Learned estimates of DFT results for real and hypothetical materials (not simulated directly)

With ML-HSE06, we obtain for MgAlSiMo (space group P-42m) a predicted band-gap energy of 0.00 eV.

With ML-HSE06, we obtain for GaSi5Ni23 (space group P-3) a predicted band-gap energy of 0.00 eV.

With ML-HSEsol, we obtain for Sr2CdO2Br2 (space group C2/m, No. 12) a predicted band-gap energy of 4.48 eV.

With ML-HSE06, we obtain for MgHg4Zn3S8 (space group P1) a predicted band-gap energy of 1.86 eV.

With ML-HSE06, we obtain for Ag2VF8 (space group C2/m, No. 12) a predicted band-gap energy of 0.10 eV.

Calculations on Cs2La2Ti3O10 (space group C2/c) with ML-HSE06 yield a predicted band-gap energy of 3.66 eV.

With ML-HSE06, we obtain for C2H6Te2 (space group C2/c, No. 15) a predicted band-gap energy of 2.02 eV.

Calculations on DyAlCO (space group P6_3mc, No. 186) with ML-HSE06 (remark: 4f levels left out) yield a predicted band-gap energy of 2.25 eV.